A fitted model's guesses

[an ML model of a dielectric-dependent hybrid with spin–orbit coupling] Ba0.5Sr0.5Hf0.75Ti0.25O3/NaSbO3, coherently strained to (001)-oriented KTaO3 (remark: this method failed a lab check): hole barrier from the first layer into the second = 0.38 eV
[ML-r²SCAN] Ga-W compound Ga6W (C2/m, #12): plasma frequency = 4.13 eV
[ML-HSE] Al4N2S3 (C2/m, #12): electronic permittivity = 4.77
[an ML model of a dielectric-dependent hybrid with spin–orbit coupling] PbSnO3/PbSn0.25Zr0.75O3, coherently strained to (001)-oriented PbZr0.25Ti0.75O3 (remark: this method failed a lab check): electron barrier from the first layer into the second = 0.42 eV